Estimates, from a fitted model

# ML-estimated Debye temperature θ_D [K]; ML-estimated thermal conductivity [W/(m K)]; ML-estimated Young's modulus [GPa]; ML-estimated bulk modulus [gigapascals]
YbCu<sub>9.45</sub>Al<sub>2.55</sub>, 323, 47.3, 130, 120
NbSiMo, 473, 16.2, 330, 230
CdFe<sub>3</sub>S, 322, 5.0, 140, 120
CaSnSb<sub>2</sub>, 202, 9.6, 46, 42
MnCo<sub>2</sub>Ge<sub>2</sub>, 375, 10.7, 180, 150
Ti<sub>0.6</sub>V<sub>0.4</sub>B<sub>2</sub>, 1130, 74, 576, 240
Na<sub>2</sub>CdP, 266, 1.73, 43, 31
Os<sub>5</sub>As<sub>1.7</sub>B<sub>1.3</sub>, 324, 12.4, 310, 300
LuCoN<sub>2</sub>, 413, 19.1, 240, 190
PrGeCo<sub>2</sub> (Pmma), 298, 6.2, 120, 100
Ga<sub>2</sub>InGe<sub>2</sub>, 218, 23.8, 62, 55
YNi<sub>2</sub>Ge<sub>2</sub>, 349, 23.2, 130, 120
NaGe<sub>6</sub>, 283, 10.8, 73, 58
CaCo<sub>4</sub>Mn, 348, 14.3, 130, 110
Cr<sub>0.2</sub>W<sub>0.8</sub>, 391, 92, 380, 290
Ta2V3.6Si0.4, 348, 10.7, 200, 200